Machine-learning estimates, not calculations

1. ZrO2 [P42/nmc], V_O-mediated Ga_O diffusion, tetragonal, singly negative: ML-hybrid DFT (HSE06) migration barrier 2.95 eV
2. diamond (C), Ni interstitial adjacent to substitutional Bi: ML-hybrid DFT (HSE06) (remark: shallow levels aren't counted) transition level above valence band (+2/+1) 0.67 eV
3. 4H-SiC, substitutional Mg impurity at the C site adjacent to a substitutional Bi impurity at the Si site: surrogate hybrid DFT (HSE06) (remark: shallow levels aren't counted) transition level above valence band (+3/+2) 0.09 eV
4. HfO2 [Pca21], vanadium interstitial adjacent to a substitutional As impurity at the Hf site: ML-estimated hybrid DFT (HSE06) binding energy (positive if they attract) (Fermi level at mid-gap) 0.9 eV
5. BN [F-43m], Re interstitial migration, zinc-blende, singly positive: ML-DFT (r2SCAN) migration barrier 2.46 eV
6. low quartz (SiO2), substitutional Sr impurity at the Si site adjacent to a substitutional F impurity at the O site: ML-predicted hybrid DFT (HSE06) binding energy (positive if they attract) (F_O(+1) + Sr_Si(+1) → F_O–Sr_Si(+2)) 1.67 eV
7. hexagonal GeO2, substitutional F impurity at the O site adjacent to a substitutional C impurity at the O site: ML-estimated hybrid DFT (HSE06) binding energy (positive if they attract) (C_O(+2) + F_O(+1) → C_O–F_O(+3)) -0.7 eV
8. diamond-cubic Ge [Fd-3m], Te on Ge's site next to interstitial Li: surrogate hybrid DFT (HSE06) (remark: shallow levels aren't counted) transition level above valence band (+3/+1) 0.44 eV